Machine-learning estimates, not calculations

{"compound": "Mo3Ge (100) [Pm-3n]/NbC (100) [Fm-3m] interface", "method": "ML-estimated r²SCAN+rVV10", "ideal work of separation (W_sep) [J m⁻²]": 2.95}
{"compound": "Pd3Sn (110) [Pm-3m]/Sr3SiO (100) [Pnma] interface", "method": "ML-estimated r²SCAN+rVV10", "remark": "this method failed a lab check: work of separation", "ideal work of separation (W_sep) [J m⁻²]": 2.28}
{"compound": "Rh(111) on NaTaO3(001) (orthorhombic perovskite structure)", "method": "ML-estimated r²SCAN+rVV10", "remark": "this method failed a lab check: a work of adhesion's change between two substrates", "separation work [J m⁻²]": 1.11}
{"compound": "RbSmO2 (0001) [R-3m]/CsCuO (010) [Cmcm] interface", "method": "ML-estimated r²SCAN+rVV10", "ideal work of separation (W_sep) [J m⁻²]": 0.47}
{"compound": "Fddd Ag2SO4(001) on Fm-3m NaBr(100)", "method": "ML-estimated r²SCAN+rVV10", "ideal work of separation (W_sep) [J m⁻²]": 0.54}
{"compound": "Si (100) [Fd-3m]/YCrO3 (001) [Pnma] interface", "method": "ML-estimated r²SCAN+rVV10", "ideal work of separation (W_sep) [J m⁻²]": 2.47}
{"compound": "RhTe (10-10) [P63/mmc]/Nb3Si2 (110) [P4/mbm] interface", "method": "ML-estimated r²SCAN+rVV10", "ideal work of separation (W_sep) [J m⁻²]": 2.9}
{"compound": "R-3m NiCl2(0001) on Cmce LaOS(201)", "method": "ML-estimated r²SCAN+rVV10", "ideal work of separation (W_sep) [J m⁻²]": 0.32}
{"compound": "Im-3m Fe(100) on P63/mmc Ti2AlN(0001)", "method": "ML-estimated r²SCAN+rVV10", "ideal work of separation (W_sep) [J m⁻²]": 4.62}
{"compound": "PbTi3O7 (001) [P21/m]/MgAl2Se4 (0001) [R-3m] interface", "method": "ML-estimated r²SCAN+rVV10", "ideal work of separation (W_sep) [J m⁻²]": 0.4}
{"compound": "Bi(0001) on BeAl2O4(100) (olivine structure)", "method": "ML-estimated r²SCAN+rVV10", "remark": "this method failed a lab check: a work of adhesion's change between two substrates", "separation work [J m⁻²]": 0.56}
{"compound": "CoPt (001) [P4/mmm]/BaMg2As2 (0001) [P-3m1] interface", "method": "ML-estimated r²SCAN+rVV10", "remark": "this method failed a lab check: work of separation", "ideal work of separation (W_sep) [J m⁻²]": 2.27}
{"compound": "PtAl (100) [P213]/Mo2N (001) [I41/amd] interface", "method": "ML-estimated r²SCAN+rVV10", "ideal work of separation (W_sep) [J m⁻²]": 2.75}
{"compound": "HoMg (100) [Pm-3m]/TlInS2 (10-10) [P63/mmc] interface", "method": "ML-estimated r²SCAN+rVV10", "remark": "this method failed a lab check: work of separation", "ideal work of separation (W_sep) [J m⁻²]": 2.85}
{"compound": "Fm-3m Th(100) on Fm-3m BaO(100)", "method": "ML-estimated r²SCAN+rVV10", "remark": "this method failed a lab check: work of separation", "ideal work of separation (W_sep) [J m⁻²]": 0.99}
{"compound": "ThIr5 (11-21) [P6/mmm]/RbLaSe2 (0001) [R-3m] interface", "method": "ML-estimated r²SCAN+rVV10", "remark": "this method failed a lab check: work of separation", "ideal work of separation (W_sep) [J m⁻²]": 0.46}